Surrogate-model predictions for possibly hypothetical materials:

AlAs0.375P0.375Sb0.25/Al0.6875Ga0.3125As on GaAs(001) by ML-HSE06 with spin–orbit coupling (remark: this method failed a lab check) → valence band step from Al0.6875Ga0.3125As to AlAs0.375P0.375Sb0.25 0.18 eV
In0.6875Ga0.3125As/GaSb on GaSb(001) by ML-HSE06 with spin–orbit coupling (remark: this method failed a lab check) → valence band step from GaSb to In0.6875Ga0.3125As -0.45 eV
Al0.8125Ga0.1875As0.9375Sb0.0625/GaAs0.4375P0.5625 on GaAs(110) by ML-HSE06 with spin–orbit coupling (remark: this method failed a lab check) → valence band step from GaAs0.4375P0.5625 to Al0.8125Ga0.1875As0.9375Sb0.0625 -0.13 eV
InP1−xSbx (x = 0.25)/InxGa1−xAs (x = 0.8125) heterojunction, (001) orientation, at the in-plane lattice constant of GaAs by ML-HSE06 with spin–orbit coupling (remark: this method failed a lab check) → valence band step from In0.8125Ga0.1875As to InP0.75Sb0.25 0.14 eV
Si0.625Ge0.25Sn0.125/Si on GaAs(001) by ML-HSE06 with spin–orbit coupling (remark: this method failed a lab check) → valence band step from Si to Si0.625Ge0.25Sn0.125 0.28 eV
ZnO/AlxGa1−xN (x = 0.4375) heterojunction, (0001) orientation, at the in-plane lattice constant of GaN by ML-HSE06 with spin–orbit coupling (remark: this method failed a lab check) → valence band step from Al0.4375Ga0.5625N to ZnO 0.39 eV
GaAs1−xPx (x = 0.875)/Al0.0625Ga0.9375As0.5625Sb0.4375 heterojunction, (001) orientation, at the in-plane lattice constant of InP by ML-HSE06 with spin–orbit coupling (remark: this method failed a lab check) → valence band step from Al0.0625Ga0.9375As0.5625Sb0.4375 to GaAs0.125P0.875 -0.34 eV
GaAs1−xPx (x = 0.375)/ZnSe heterojunction, (001) orientation, at the in-plane lattice constant of GaAs by ML-HSE06 with spin–orbit coupling (remark: this method failed a lab check) → valence band step from ZnSe to GaAs0.625P0.375 0.79 eV
GaAs0.6875Sb0.3125/In0.3125Al0.5Ga0.1875As on In0.125Ga0.875As(001) by ML-HSE06 with spin–orbit coupling (remark: this method failed a lab check) → valence band step from In0.3125Al0.5Ga0.1875As to GaAs0.6875Sb0.3125 0.62 eV
Si0.96875Sn0.03125/Ge0.90625Sn0.09375 on Si0.59Ge0.41(001) by ML-HSE06 with spin–orbit coupling (remark: this method failed a lab check) → valence band step from Ge0.90625Sn0.09375 to Si0.96875Sn0.03125 -1.00 eV
InSb/Hg0.5Mg0.5S0.25Te0.75 heterojunction, (001) orientation, at the in-plane lattice constant of CdTe by ML-HSE06 with spin–orbit coupling (remark: this method failed a lab check) → valence band step from Hg0.5Mg0.5S0.25Te0.75 to InSb 0.76 eV
Hg0.1875Zn0.625Cd0.1875S0.4375Se0.5625/Al0.5625Ga0.4375As on InP(001) by ML-HSE06 with spin–orbit coupling (remark: this method failed a lab check) → valence band step from Al0.5625Ga0.4375As to Hg0.1875Zn0.625Cd0.1875S0.4375Se0.5625 -0.68 eV